Machine-learning estimates, not calculations

[estimated r²SCAN+rVV10] body-centered cubic lithium(100)/rhombohedral gallium oxide (10-11) interface (remark: this method failed a lab check: work of separation): work of interfacial separation = 3.2 J m⁻²
[estimated r²SCAN+rVV10] cubic iridium(100)/orthorhombic Sr2Sn(001) interface (remark: this method failed a lab check: work of separation): work of interfacial separation = 3.2 J m⁻²
[estimated r²SCAN+rVV10] Pm-3m ScAl3(111) on Ccce AuSn4(001): work of interfacial separation = 1.4 J m⁻²
[estimated r²SCAN+rVV10] aluminum(111) on tantalum pentoxide (111) (remark: this method failed a lab check: a work of adhesion's change between two substrates): work of separation (WoS) = 1 J m⁻²
[estimated r²SCAN+rVV10] CsCl-type ErMg(100)/hexagonal magnesium(10-10) interface: work of interfacial separation = 1.7 J m⁻²
[estimated r²SCAN+rVV10] B1 lithium fluoride (100)/B3 beryllium telluride (100) interface: work of interfacial separation = 0.7 J m⁻²
[estimated r²SCAN+rVV10] hexagonal molybdenum phosphide (10-10)/cubic strontium titanate (100) interface (remark: this method failed a lab check: work of separation): work of interfacial separation = 1.1 J m⁻²
[estimated r²SCAN+rVV10] cubic hafnium dodecaboride (110)/cubic gallium antimonide (110) interface (remark: this method failed a lab check: work of separation): work of interfacial separation = 1.9 J m⁻²
[estimated r²SCAN+rVV10] fcc copper(110)/rhombohedral RbLaO2(0001) interface (remark: this method failed a lab check: work of separation): work of interfacial separation = 0.4 J m⁻²
[estimated r²SCAN+rVV10] magnesium(0001) on Mg-terminated magnesium diboride (0001) (remark: this method has passed no lab check, and failed one on pairs that react): work of separation (WoS) = 1.5 J m⁻²
[estimated r²SCAN+rVV10] orthorhombic platinum silicide (011)/orthorhombic Ti9Se2(010) interface: work of interfacial separation = 2.3 J m⁻²
[estimated r²SCAN+rVV10] tetragonal niobium arsenide (101)/rhombohedral double perovskite Ba2BiSbO6(10-11) interface (remark: this method failed a lab check: work of separation): work of interfacial separation = 1.1 J m⁻²
[estimated r²SCAN+rVV10] face-centered cubic rhodium(111)/rhombohedral lanthanum aluminate (0001) interface (remark: this method failed a lab check: work of separation): work of interfacial separation = 1.2 J m⁻²
[estimated r²SCAN+rVV10] cubic HoTl(111)/cubic Li2AgSb(110) interface (remark: this method failed a lab check: work of separation): work of interfacial separation = 1.4 J m⁻²
[estimated r²SCAN+rVV10] P-6m2 MoP(0001) on Fm-3m Pd(100): work of interfacial separation = 5 J m⁻²
[estimated r²SCAN+rVV10] sillenite-type bismuth silicon oxide (100)/tetragonal zinc diphosphide (001) interface: work of interfacial separation = 0.9 J m⁻²